Machine-learning estimates, not calculations

{"compound": "HfSiO4", "space_group": "I41/amd", "system": "N migration by the interstitial mechanism, zircon-type, charge +1", "method": "ML-estimated DFT-HSE06", "migration barrier [eV]": 2.13}
{"compound": "NiSi2", "space_group": "Fm-3m", "system": "Mg migration by the vacancy mechanism, fluorite-type, on Si's site, paired with a vacancy of Si", "method": "surrogate DFT-r2SCAN", "migration barrier [eV]": 1.97}
{"compound": "cubic In2O3", "system": "substitutional Ta impurity at the In site paired with a N interstitial", "method": "surrogate DFT-HSE06", "binding energy (positive if they attract) (Ta_In(+2) + N_i(+1) → Ta_In–N_i(+3)) [eV]": -0.44}
{"compound": "Cu", "space_group": "Fm-3m", "system": "Cr migration by the vacancy mechanism, fcc, on Cu's site, paired with a vacancy of Cu", "method": "ML-DFT-r2SCAN", "migration barrier [eV]": 0.75}
{"compound": "h-BN", "system": "substitutional Ga impurity at the B site paired with a substitutional Zr impurity at the B site", "method": "surrogate DFT-HSE06", "remark": "shallow levels aren't counted", "transition level above valence band (-1/-2) [eV]": 5.48}
{"compound": "4H-SiC", "system": "substitutional As impurity at the Si site paired with a substitutional Sn impurity at the C site", "method": "ML-estimated DFT-HSE06", "remark": "shallow levels aren't counted", "transition level above valence band (+2/+1) [eV]": 0.18}
{"compound": "zinc-blende InP", "system": "substitutional K impurity at the In site paired with a substitutional Sn impurity at the In site", "method": "ML-estimated DFT-HSE06", "binding energy (positive if they attract) (Fermi level at mid-gap) [eV]": 0.65}
{"compound": "HfZrO4", "space_group": "Pc", "system": "B on Zr's site next to interstitial H, an ordered alloy", "method": "surrogate DFT-HSE06", "remark": "shallow levels aren't counted", "transition level above valence band (+2/+1) [eV]": 0.74}
{"compound": "wurtzite GaN", "space_group": "P63mc", "system": "S on N's site next to Zr on Ga's site", "method": "ML-predicted DFT-HSE06", "binding energy (positive if they attract) (between neutral defects) [eV]": -0.73}
{"compound": "sinoite (Si2N2O)", "system": "substitutional Be impurity at the Si site paired with a Cu interstitial", "method": "ML-DFT-HSE06", "remark": "shallow levels aren't counted", "transition level above valence band (+1/0) [eV]": 0.94}
{"compound": "zinc-blende GaAs", "space_group": "F-43m", "system": "substitutional O impurity at the As site paired with a F interstitial", "method": "surrogate DFT-HSE06", "binding energy (positive if they attract) (O_As(+1) + F_i(-1) → O_As–F_i(0)) [eV]": 1.33}
{"compound": "α-quartz SiO2", "space_group": "P3221", "system": "vacancy of O next to interstitial Fe", "method": "ML-predicted DFT-HSE06", "remark": "shallow levels aren't counted", "transition level above valence band (+4/+3) [eV]": 0.32}